Surrogate-model predictions

α-quartz silica (P3221), (Sn_Si + Ag_Si) complex by ML-HSE06 (remark: shallow levels aren't counted) => (3-/2-) thermodynamic transition level below the conduction band edge 3.44 eV
HZO (Pc), (Na_Hf + Ca_Zr) complex, an ordered alloy by estimated HSE06 (remark: shallow levels aren't counted) => (5-/3-) thermodynamic transition level below the conduction band edge 3.52 eV